These calculated values have been blurred a little, so none is exact

## Si, H_int with charge -1, diamond-cubic
approximate r2SCAN results
rate-limiting migration barrier (in all three dimensions): 0.67 eV

## monoclinic HfO2, 1NN complex of a single S atom replacing O with the H_i defect
approximate HSE06 results
remark: a level of S_O–H_i may be missing
ε(+3/+1) above the valence band maximum: 2.1 eV

## zinc-blende GaP, Cd_Ga-V_P pair
approximate HSE06 results
remark: v_P can rearrange into a lower defect
reaction energy gain for Cd_Ga(-1) + v_P(0) → Cd_Ga–v_P(-1): 1.06 eV

## cubic Y2O3 (space group Ia-3), one F atom in place of a host O atom in the first coordination shell of Zr at a site normally held by Y
approximate HSE06 results
binding energy of the neutral pair: 0.25 eV

## In2O3, Ti in interstitial configuration carrying total charge +4, bixbyite
approximate HSE06 results
remark: In r2SCAN a form with the displaced host atom further from the guest, or the host further rearranged, lies up to 0.2 eV below the lowest compact form
migration barrier (in all three dimensions): 1.3 eV

## h-BN (space group P63/mmc), Be on B's site next to Mg on B's site
approximate HSE06 results
remark: Be_B–Mg_B(-2) has rearranged away from the named sites
stabilization energy of the pair in Be_B(-1) + Mg_B(-1) → Be_B–Mg_B(-2): 0.26 eV

## alpha-quartz SiO2 (space group P3221), gallium substituting for silicon paired with substitutional gallium on the silicon sublattice
approximate HSE06 results
0/-1 thermodynamic level below the CBM: 6.58 eV

## Ti (space group P63/mmc), Nb migration by the vacancy mechanism, hcp, on Ti's site, paired with a vacancy of Ti
approximate r2SCAN results
migration barrier (within the (0 0 1) plane): 0.78 eV

## β-Ga2O3, nearest-neighbour pair of Zn occupying one Ga site and In substituting for Ga
approximate HSE06 results
energy released by the reaction In_Ga(0) + Zn_Ga(0) → In_Ga–Zn_Ga(0): -0.16 eV

## TaN (space group P-6m2), vacancy-assisted Au on Ta sites (with V_Ta), WC-type
approximate r2SCAN results
activation energy for migration (within the (0 0 1) plane): 3.44 eV

## zircon (ZrSiO4), P substituting for Si as a nearest neighbour of substitutional Al on the Si site
approximate HSE06 results
association energy for Al_Si(-1) + P_Si(+1) → Al_Si–P_Si(0): 0.27 eV

## AlAs (space group F-43m), interstitial B diffusion, zinc-blende, charge -1
approximate r2SCAN results
hopping barrier for long-range diffusion (in all three dimensions): 0.88 eV

## anatase TiO2 (space group I41/amd), Al_Ti-N_O complex
approximate HSE06 results
remark: Al_Ti–N_O(+6) may not be converged
(+6/+4) level measured from the valence band maximum: 2.25 eV

## 4H-SiC (space group P63mc), Mg at a site normally held by Si adjacent to a vacant C site
approximate HSE06 results
+1/0 thermodynamic level below the CBM: 2.66 eV

## wurtzite AlN, nearest-neighbour pair of the H interstitial and Ca at a site normally held by Al
approximate HSE06 results
binding energy for all-neutral constituents: 4.26 eV

## BAs (space group F-43m), S on the As site paired with a As vacancy [0], zinc-blende
approximate HSE06 results
remark: In r2SCAN the search met a form with two or more host atoms on other elements' sites, 4.0 eV under the path's top; The program warned of excitonic_instability at the lowest form or on the highest hop, so an electronic state may not be the lowest; At the highest saddle the closed shell isn't the lowest electronic state
migration enthalpy (in all three dimensions): 6.14 eV